Estimates for ideal, clean interfaces

At the ML-estimated r²SCAN+rVV10 level, P4/nmm LaOF(001) on F-43m CdS(110) shows an ideal work of separation of 0.75 J/m2.

According to ML-estimated r²SCAN+rVV10, cubic ZnGa2O4(110) deposited on PbFCl-type CaHBr(001) has an ideal work of separation of 0.32 J/m2.

At the ML-estimated r²SCAN+rVV10 level, cubic AlP(111)A deposited on cubic Na2S(111) shows an ideal work of separation of 0.69 J/m2.

At the ML-estimated r²SCAN+rVV10 level, rhombohedral Bi(01-12) deposited on zinc-blende ZnTe(111)B (remark: this method failed a lab check: work of separation) shows an ideal work of separation of 0.43 J/m2.

At the ML-estimated r²SCAN+rVV10 level, tetragonal Nb4N5(100) deposited on cubic TaN(100) shows an ideal work of separation of 2.6 J/m2.

According to ML-estimated r²SCAN+rVV10, orthorhombic Ni3B(010) deposited on B2 VTc(110) has an ideal work of separation of 5.31 J/m2.

According to ML-estimated r²SCAN+rVV10, hexagonal Ti(0001) deposited on cubic Ba3SnO(110) has an ideal work of separation of 1.42 J/m2.

According to ML-estimated r²SCAN+rVV10, cubic NaCl(100) deposited on rhombohedral La4Ti3O12(0001) has an ideal work of separation of 0.53 J/m2.

According to ML-estimated r²SCAN+rVV10, orthorhombic CoB(210) deposited on rhombohedral LiPb(10-11) has an ideal work of separation of 1.98 J/m2.

At the ML-estimated r²SCAN+rVV10 level, α-Ti3SiC2(0001) deposited on hexagonal Nb5N6(0001) shows an ideal work of separation of 2.73 J/m2.

At the ML-estimated r²SCAN+rVV10 level, orthorhombic MoP2(010) deposited on SiO2(001) (I-42d) (remark: this method failed a lab check: work of separation) shows an ideal work of separation of 1.41 J/m2.

According to ML-estimated r²SCAN+rVV10, P42/mnm Ti2N(110) on P63/mmc YSF(0001) (remark: this method failed a lab check: work of separation) has an ideal work of separation of 1.64 J/m2.